ML estimates for possibly hypothetical materials (not calculations)

GeSe (space group P212121) was studied in ML-r2SCAN, where its birefringence equals 0.307.
Cu5TePbSe5 (space group P1, no. 1) was studied in ML-r2SCAN+rVV10, where its elastic constant (C44) equals 16.0 GPa.
Within ML-r2SCAN+rVV10, Cr3Co3Sn2Te16 (space group I4, no. 79) (remark: probably metallic, and in good metals electrons carry most of the heat) is found to have a minimum lattice thermal conductivity of 0.436 W/(m K).
amorphous B44La31Zn19P6 oxide was studied in ML-r2SCAN+rVV10 (remark: a learned potential made the glass), where its mean coordination of the cations equals 4.85.